These calculated values have been blurred a little, so none is exact.

The approximate r2SCAN data give the E(solute at interface) − E(solute in bulk In0.5Ga0.5As) for F_i at the In0.5Ga0.5As/InP(001) heterointerface (1.43×10¹⁴ per cm²) as about -0.19 eV.
Here the energy difference ΔE for As-site substitution in the first In0.25Ga0.75As atomic layer, measured from the main interface site for substitutional O on the As site at the In0.25Ga0.75As/GaAs(001) interface (1.56×10¹⁴ per cm²) is given by approximate r2SCAN as -0.01 eV.
Here the shift in band alignment of In0.5Al0.5P with respect to In0.5Ga0.5P for Sc substituting for Al, Ga or In at the In0.5Al0.5P/In0.5Ga0.5P(001) interface (1.55×10¹⁴ per cm²) is given by approximate HSE06 as about 0.00 eV.
If you need the association energy (neutral pair from neutral constituents, positive means attraction) for N on S's site next to interstitial H in 2H-WS2 (P63/mmc), approximate HSE06 gives 4.08 eV.
As for the As_Si defect coordinated to 3 Ge and 1 Si at site 1 in plane 1 of Si0.5Ge0.5/a-Ti0.50(Si,Ge)0.50 junction sample 15, the segregation energy with respect to a bulk site with approximate r²SCAN (Ansatz, unrelaxed) comes out at about -0.84 eV.
The approximate r2SCAN data give the ideal work of separation with unrelaxed surfaces for AlNi on amorphous HfSiO4 (remark: a learned potential made the glass) as about 1.0 J m-2.
Approximate r²SCAN with HSE06 band edges φBp for CoSi2 in contact with AlSb(001) (remark: this method failed a lab check: a barrier's change between two contacts on one III–V crystal; this method failed a lab check: a barrier's change between two nitrides or other such compounds on Si or Ge): about 0.67 eV.
At the approximate r2SCAN level, the acceptor level (−1/0) above Ev for Mg on B's site in h-BN (P63/mmc) is about 1.08 eV.
Using approximate r²SCAN (VASP, relaxed), we find that the electron Schottky barrier shift ΔφBn for Ga for Ge in plane 4 (site 4, with 2 Ge and 2 Si as neighbours) at a contact of amorphous Ti0.50(Si,Ge)0.50 on Si0.5Ge0.5, sample 1 is about 0.87 eV.
Within the approximate r²SCAN+rVV10 approximation, the ideal work of separation for the TaO2(110) (P42/mnm)/KPrS2(0001) (R-3m) interface (remark: this method failed a lab check: work of separation) takes the value about 0.1 J m-2.
The approximate r²SCAN+rVV10 with HSE06 band edges number for the φBn of CoSi(111) (P213)/LiRhO2(0001) (R-3m) (remark: this method failed a lab check: a barrier's change between two metals on one substrate) is about 1.87 eV.
For reference, the approximate r2SCAN migration barrier in all three dimensions for Vac_Si-mediated P_Si diffusion in fluorite-type NiSi2 is 1.17 eV.
Turning to Se_Ge or Se_Si at the interface between Si and the Si0.75Ge0.25(001) substrate (1.66×10¹⁴ per cm²) (remark: the alloy is an ordered stand-in), the approximate HSE06 partitioning energy (bulk Si minus bulk Si0.75Ge0.25) amounts to 0.0 eV.
For a vacant zirconium site in ZrSiO4 (I41/amd, No. 141), the metastable double acceptor level (−2/−1) below Ec at the approximate HSE06 level of theory is 5.0 eV.
If you need the max. ETS over solute jumps for Vac_Mg-mediated Be_Mg diffusion in rocksalt MgO (charge state -2), approximate r2SCAN gives 0.03 eV.
